compound & functional & remark & modulus of elasticity [GPa] \\
\hline
amorphous Na47C29N13Zr11 at 2.382 g/cm³ & ML-r2SCAN+rVV10 & a learned potential made the glass & 52.7 \\
amorphous titanium boron silicon lanthanum oxide (Ti₀.₄₁B₀.₃₆Si₀.₁₂La₀.₁₁O₁.₇₆₅) & ML-r2SCAN+rVV10 & a learned potential made the glass & 78 \\
a-Si-S-As (28 at.% S and 23 at.% As, balance Si) & ML-r2SCAN+rVV10 & a learned potential made the glass & 46.9 \\
a-Te-Se-Zr-Ba (29 at.% Se, 15 at.% Zr and 11 at.% Ba, balance Te) & ML-r2SCAN+rVV10 & a learned potential made the glass & 25.7 \\
amorphous tantalum lead germanium oxide (Ta₀.₅Pb₀.₃₈Ge₀.₁₂O₁.₈₇) & ML-r2SCAN+rVV10 & a learned potential made the glass & 54 \\
amorphous Co71Al29 oxynitride with 49% N & ML-r2SCAN+rVV10 & a learned potential made the glass & 130 \\
a-Ba₂AsSe & ML-r2SCAN+rVV10 & a learned potential made the glass & 30.9 \\
amorphous Ca46In32Ta22 & ML-r2SCAN meta-GGA & a learned potential made the glass; the modulus is about 15% above a fully relaxed glass's & 35.7 \\